# Estimates from a network trained on simulations for known or invented materials

| Crystal | Symmetry | System | Theory | Remark | Result |
|---|---|---|---|---|---|
| Bi<sub>4</sub>TePbO<sub>7</sub> | C2/c, no. 15 | Bi antisite on the Te site (BiTe), at the defect's most favorable μ limit | ML-r²SCAN+rVV10 with HSE06 band edges | further charges may be stable | defect formation energy E^f for a mid-gap Fermi level 0.34 eV |
| GaAs | F-43m | Si on As's site | an ML model of the study of a defect (r²SCAN, against HSE06's band edges) | further charges may be stable | defect formation energy at mid-gap under the most favorable growth conditions 0.23 eV |